## (001) V4ZnAl surface in P4/mmm, #123
ML-r²SCAN results
surface energy γ: 1.94 J/m2

## (101) HfNiFe2 surface in P4/mmm, #123
ML-r²SCAN results
surface energy γ: 2.13 J/m2

## (10-10) Er6MnTe2 surface in P-62m, #189
ML-r2SCAN+rVV10 results
surface energy γ: 0.95 J/m2

## (10-11) Li12Ag6In surface in R-3, #148
ML-r²SCAN results
surface energy γ: 0.68 J/m2

## (211) BaLaCoSnO6 surface in F-43m, #216
ML-r²SCAN results
surface energy γ: 1.43 J/m2

## TiSn4O10 in P-1, (001) surface
ML-r²SCAN results
surface energy γ: 1.33 J/m2

## (103) Ba2P2TeO9 surface in P-1, #2
ML-r²SCAN results
surface energy γ: 0.46 J/m2

## (100) LiRhZn2 surface in Fm-3m, #225
ML-r²SCAN results
surface energy γ: 1.38 J/m2